## LiP₃H₂ (010) surface (#7), from the bulk band edges
ML-r2SCAN results
ionisation energy: 5.0 eV

## Rb₂WF₇ (110) surface (#15), from the bulk band edges
ML-r2SCAN+U results
ionisation energy: 4.9 eV

## ScGaO₃ (101̄1) surface (#167), from the bulk band edges
ML-r2SCAN results
ionisation energy: 7.0 eV

## MgBrON (110) surface (#26), from the bulk band edges
ML-r2SCAN results
ionisation energy: 6.7 eV

## Ba₂AgReO₆ (331) surface (#225), from the bulk band edges
ML-r2SCAN results
ionisation energy: 4.7 eV

## Ti₄Bi₄BSb₃O₂₃ (111̄) surface (#2), from the bulk band edges
ML-r2SCAN results
ionisation energy: 7.0 eV

## spinel ZnSc₂Se₄ (110) surface, from the bulk band edges
ML-HSE06 results
ionisation energy: 6.1 eV

## Na₃Sc₂USe₆ (110) surface (#12), from the bulk band edges
ML-HSE06 results
ionisation energy: 3.9 eV

## Mg₆Sc₃Re₉N₂₂ (101) surface (#6), from the bulk band edges
ML-HSE06 results
ionisation energy: 4.3 eV

## LaAlIn₂F₁₂ (101̄0) surface (#185), from the bulk band edges
ML-r2SCAN results
ionisation energy: 10.5 eV

## Ba₂SmMgN₃ (010) surface (#7), from the bulk band edges
ML-HSE06 results
remark: 4f levels left out
ionisation energy: 2.6 eV

## TlMgF₃ (110) surface (#221), from the bulk band edges
ML-HSE06 results
ionisation energy: 7.7 eV

## CuSeO₃ (102̄) surface (#14), from the bulk band edges
ML-HSE06 results
ionisation energy: 7.3 eV

## clinopyroxene CaMnGe₂O₆ (111̄) surface, from the bulk band edges
ML-r2SCAN+U results
ionisation energy: 5.0 eV

## BiGeTe₃ (415̄0) surface (#148), from the bulk band edges
ML-r2SCAN results
ionisation energy: 5.0 eV

## C₁₆H₁₂F₅NO₂ (100) surface (#4), from the bulk band edges
ML-r2SCAN+rVV10 results
ionisation energy: 5.7 eV